Predictions of a model fitted to DFT.

We ran ML-HSE06 on a-As28Te25Sb19Ga17Se11 (remark: a learned potential made the glass) and found that its estimated gap without tail states is 1.52 eV.
We ran ML-r²SCAN on PdRbSi (space group #62) and found that its formation energy is -0.26 eV/atom.
We ran ML-RPBE on the (112) surface plane of Sn2Ni5 (space group #123) and found that its adsorption energy of CO by RPBE is -1.78 eV.
We ran ML-r2SCAN+rVV10 on SrBaAs2 (space group #189) and found that its mean electron effective mass is 0.273 m_e.
We ran ML-r²SCAN on SrLaCu4 (space group C2/m) and found that its phonon-limited resistivity at 300 K is 29.0 μΩ cm.
We ran ML-r2SCAN with HSE06's shift on a-HfO2-SrO-WO3 (molar ratio 46:28:26) (remark: a learned potential made the glass; this method failed a lab check) and found that its estimated Tauc gap is 4.45 eV.
When a Ge/AlxGa1−xAs (x = 0.6875) heterostructure on a (001) Si0.03Ge0.97 substrate is calculated with ML-HSE06 + spin-orbit coupling (remark: this method failed a lab check), the electron barrier from the first layer into the second is 0.14 eV.
We ran ML-r²SCAN on the (111) surface plane of BeIr3Ru2 (space group #123) and found that its surface energy is 2.65 J/m2.
We ran ML-r2SCAN+rVV10 on the (012) surface plane of SrGeNP (space group #24) and found that its surface energy is 1.04 J/m2.
We ran ML-r²SCAN on Co5ZrAs2 (space group #71) and found that its plasma frequency is 2.36 eV.
When IrAs3 (100) [Im-3] with a Nb3Sn (100) [Pm-3n] overlayer is calculated with ML-r2SCAN+rVV10 with HSE06 band edges (remark: this method failed a lab check), the electron barrier is 1.02 eV.
When 1L-SnS in contact with NbC (100) is calculated with ML-r2SCAN+rVV10, the unrelaxed work of separation is 0.76 J/m².
We ran ML-HSE06 on Cu4Ta3Mg2As3P9O44 (space group #161) and found that its estimated band gap is 0.69 eV.
When the (102) surface of Ho6Ta14AuS18 (space group P4/mmm) is calculated with ML-r²SCAN, the adsorption energy of O by r2SCAN is -2.45 eV.
We ran ML-r2SCAN+rVV10 with HSE06 band edges on LaOBr (001) covered by Rh (001) and found that its electron barrier is 1.69 eV.
When In2O3 (100) [Ia-3] with a TiH2 (112) [I4/mmm] overlayer is calculated with ML-r2SCAN+rVV10 (remark: this method failed a lab check), the work of separation is 2.53 J/m².
When a-Si0.43Sc0.29Al0.28O1.23N0.33 is calculated with an ML model of a learned potential, the density is 3.00 g/cm³.
We ran ML-PBEsol on Sr2Y5CaN6 (space group #99) and found that its bulk modulus is 80 GPa.
When CaMg4Se5 (space group #160) is calculated with ML-r2SCAN+rVV10, the mean lattice thermal conductivity with one isotope of each element at 300 K by the Boltzmann equation in r2SCAN is 11.4 W/(m K).
We ran ML-r²SCAN on Al2Ca4Ge2O11 (space group #64) (temp. 300 K) and found that its isotopically pure lattice thermal conductivity is 3.7 W/(m K).
When Al3CoV4Ti2 (space group #166) is calculated with ML-r²SCAN, the formation energy is -0.26 eV/atom.
We ran ML-r²SCAN on the (101) surface plane of Bi3NiAuPt (space group #129) and found that its work function is 4.18 eV.
We ran an ML model of a dielectric-dependent hybrid + spin-orbit coupling on a β-AlGaO3/β-(InxGa1−x)2O3 (x = 0.25) heterostructure on a (−201) β-Al1.25In0.25Ga0.5O3 substrate (remark: this method failed a lab check) and found that its electron barrier from the first layer into the second is -1.10 eV.
When the Sr–N antisite pair in CrSr6N5 (space group #193) (charge: 0) is calculated with ML-r²SCAN, the energy to exchange two nearby atoms is 5.49 eV.
When an In0.125Al0.375Ga0.5As/InP heterostructure on a (001) InP substrate is calculated with ML-HSE06 + spin-orbit coupling (remark: this method failed a lab check), the hole barrier from the first layer into the second is 0.38 eV.
We ran ML-r2SCAN+rVV10 on AcCsSe2 (space group #194) and found that its mean electron effective mass is 0.54 m_e.
We ran ML-r2SCAN+rVV10 on a-TeO2-ZrO2-Al2O3 (molar ratio 58.9:35.8:5.3) (remark: a learned potential made the glass) and found that its density is 5.15 g/cm³.
We ran ML-r²SCAN on SrGeTe2 (space group #166) and found that its mean electron effective mass is 0.253 m_e.
When Zn4Dy4Sb3AsO4 (space group #11) is calculated with ML-r2SCANh, the formation energy is -2.01 eV/atom.
We ran ML-r2SCAN+rVV10 with HSE06 band edges on P-62m TaN(11-20) on Fm-3m PbS(100) (remark: this method failed a lab check) and found that its electron barrier is 0.59 eV.
When 1L-MoSSe (S side down) in contact with TiTe2 is calculated with ML-r2SCAN+rVV10 with HSE06 band edges (remark: this method failed a lab check), the electron barrier is 0.63 eV.
When ZnTiO3 (10−14) covered by Sr (111) is calculated with ML-r2SCAN+rVV10 with HSE06 band edges, the electron barrier is 0.75 eV.